Estimated by a model fitted to DFT

Formula, Space group, Case, Theory, Remark, Result
2H-MoS2, -, F on the S sublattice and one N atom in an interstitial position on neighbouring sites, ML-predicted HSE06, shallow levels aren't counted, energy of the 0/-1 transition above the valence band top 1.13 eV
α-quartz SiO2, P3221, 1NN complex of the Ga-on-O substitution with the Na interstitial, estimated HSE06, shallow levels aren't counted, transition level above valence band (+2/+1) 2.48 eV
θ-Al2O3, -, Ta replacing an Al atom beside C replacing an O atom, estimated HSE06, shallow levels aren't counted, +1/0 level relative to the VBM 3.52 eV
beta-Si3N4, P63/m, nearest-neighbor pair of a Be interstitial and substitutional Ti on the Si sublattice, ML-estimated HSE06, shallow levels aren't counted, (-1/-2) level measured from the valence band maximum 5.11 eV
β-Ga2O3, -, complex of Ta on the Ga site and a vacancy on the Ga site, ML-predicted HSE06, shallow levels aren't counted, transition level for 0/-1 relative to the VBM 1.51 eV
wurtzite AlN, P63mc, Na on Al's site next to interstitial N, ML-estimated HSE06, shallow levels aren't counted, +1/0 charge-state transition energy above the VBM 1.28 eV
4H-SiC, -, F_Si substitution next to Ge replacing a Si atom, ML-HSE06, shallow levels aren't counted, transition level for +1/0 relative to the VBM 1.91 eV
wurtzite ZnO, -, N_i defect directly beside Sn substituting for Zn, ML-HSE06, shallow levels aren't counted, (+2/+1) level measured from the valence band maximum 0.46 eV